Estimates from a network trained on simulations for materials that may not exist (not calculations)

ML-r2SCAN+rVV10 run on a-Al19.3Si8.9B6.3P2.6O62.8 (remark: a learned potential made the glass) finished: average coordination number of the cations = 4.06
ML-r2SCAN+rVV10 run on a-Sn₀.₆₂Al₀.₃₁Ge₀.₀₇O₁.₈₄₅ (remark: a learned potential made the glass) finished: average coordination number of the cations = 5.49
ML-r2SCAN+rVV10 run on amorphous hafnium yttrium zirconium aluminum oxynitride (Y/(Hf+Y+Zr+Al) = 0.22, Zr/(Hf+Y+Zr+Al) = 0.17, Al/(Hf+Y+Zr+Al) = 0.16, N/(N+O) = 0.35) (remark: a learned potential made the glass) finished: average coordination number of the cations = 5.71
ML-r2SCAN+rVV10 run on amorphous Hf81Mo19 oxynitride with 38% N (remark: a learned potential made the glass) finished: average coordination number of the cations = 5.85